Properties predicted by machine learning for possibly hypothetical materials.

Calculations on Hf<sub>2</sub>MoZn (No. 123) with ML-r²SCAN yield a 700–1350 nm absorption cross section per volume of a sphere in water in the small-particle limit of 7.09 μm²/μm³.

With ML-r²SCAN, we obtain for Sr<sub>2</sub>LaNb<sub>3</sub>Rh<sub>3</sub>Au<sub>3</sub> (No. 14) a 700–1350 nm absorption cross section per volume of a sphere in water in the small-particle limit of 5.29 μm²/μm³.

Calculations on Y2Zr3Mg2 (R3m) with ML-r²SCAN yield a 700–1350 nm absorption cross section per volume of a sphere in water in the small-particle limit of 4.42 μm²/μm³.

With ML-r²SCAN, we obtain for Ti3Nb2Ge3 (P63/mcm) a 700–1350 nm absorption cross section per volume of a sphere in water in the small-particle limit of 4.34 μm²/μm³.

With ML-r²SCAN, we obtain for Bi<sub>4</sub>Rh<sub>2</sub>PdAu (No. 166) a 700–1350 nm absorption cross section per volume of a sphere in water in the small-particle limit of 4.24 μm²/μm³.

Calculations on double perovskite Ba<sub>2</sub>LuReO<sub>6</sub> with ML-r²SCAN yield a 700–1350 nm absorption cross section per volume of a sphere in water in the small-particle limit of 2.43 μm²/μm³.

With ML-r²SCAN+U, we obtain for SbRuO4 (Cmmm) a 700–1350 nm absorption cross section per volume of a sphere in water in the small-particle limit of 3.65 μm²/μm³.

Calculations on Y<sub>3</sub>BPd<sub>2</sub> (No. 71) with ML-r²SCAN yield a 700–1350 nm absorption cross section per volume of a sphere in water in the small-particle limit of 6.63 μm²/μm³.

With ML-r²SCAN, we obtain for Mg7Zr2Ge3Au11 (I-4m2) a 700–1350 nm absorption cross section per volume of a sphere in water in the small-particle limit of 4.28 μm²/μm³.

With ML-r²SCAN, we obtain for ScCuSi (No. 186) a 700–1350 nm absorption cross section per volume of a sphere in water in the small-particle limit of 2.47 μm²/μm³.

Calculations on Y<sub>2</sub>Zn<sub>3</sub>SiAg<sub>2</sub>Au<sub>4</sub> (No. 1) with ML-r²SCAN yield a 700–1350 nm absorption cross section per volume of a sphere in water in the small-particle limit of 4.33 μm²/μm³.

Calculations on ScIrC<sub>5</sub> (No. 10) with ML-r²SCAN yield a 700–1350 nm absorption cross section per volume of a sphere in water in the small-particle limit of 7.87 μm²/μm³.